Estimates from a network trained on simulations:

According to ML-HSE06 + SOC, the InGaP (In content 93.75%)–Al₀.₃₇₅Ga₀.₆₂₅As₀.₈₁₂₅P₀.₁₈₇₅ heterointerface (substrate: GaAs(001)) has an estimated bandgap of In₀.₉₃₇₅Ga₀.₀₆₂₅P of 1.45 eV.
At the ML-r²SCAN+U level, Cd2TaMnO6 (space group P312) (at 300 K) shows a lattice thermal conductivity of a polycrystal with 100 nm grains of 2.19 W/mK.
According to ML-DFT (r2SCAN), ScMoSi₂ (space group Amm2) has an elastic stiffness C11 of 275 GPa.
At the ML-DFT (r2SCAN) level, La₃Y₃In₄Ga₈Co₃ (space group R3m) shows a speed of sound (transverse waves) of 2.61 km s⁻¹.
According to ML-DFT (r2SCAN), Al₃Ta(O₂)₄ (space group I4̄2m) has a speed of sound (transverse waves) of 4.15 km s⁻¹.
At the ML-r²SCAN+rVV10 level, SiO₂(001) [P4₁2₁2] grown on As₂Se₃(010) [P2₁/c] shows an interface dipole barrier of 2.00 eV.
At the ML-DFT (r2SCAN) level, Hf₃Fe₈Ir (space group R3m) shows a ρλ along the worst axis of 22.3 ×10⁻¹⁶ Ω m².
According to ML-DFT (r2SCAN), ScPd₂In₄ (space group P4/mmm) has an imaginary part of the interband dielectric function at 1 eV of 24.8.
According to ML-DFT (r2SCAN), ordered K₁.₅Rb₀.₅MoO₄ (space group C2/c) has a valence-band density-of-states effective mass of 14.4 m_0.
According to ML-r²SCAN+rVV10 shifted to the HSE06 gap, C10H8Br2N2In (space group C2/c) has a coefficient of direct absorption for 589 nm light of 0.0 per μm.
At the ML-r²SCAN shifted to the HSE06 gap level, Tl₂Sb₂O(PO₄)₂ (space group P1̄) shows a RI (long-wavelength limit) of 1.91.
At the ML-r²SCAN shifted to the HSE06 gap level, NaCeLiO3 (space group P21/m) shows a double refraction at long wavelengths of 0.160.